Machine-learning estimates, not calculations

| Formula | Space group | System | Method | Remark | Result |
|---|---|---|---|---|---|
| HfO2 | Pca21 | N on O's site next to P on O's site | ML-estimated HSE06 hybrid DFT | shallow levels aren't counted | charge-state transition level (4+/2+) referenced to the VBM 2.28 eV |
| 4H-silicon carbide | No. 186 | boron substituting for carbon complexed with antimony substituting for carbon | ML-estimated HSE06 hybrid DFT | shallow levels aren't counted | charge-state transition level (2+/1+) referenced to the VBM 0.37 eV |
| alpha-alumina | - | calcium substituting for aluminum complexed with fluorine substituting for oxygen | surrogate HSE06 hybrid DFT | shallow levels aren't counted | charge-state transition level (1+/0) referenced to the VBM 0.66 eV |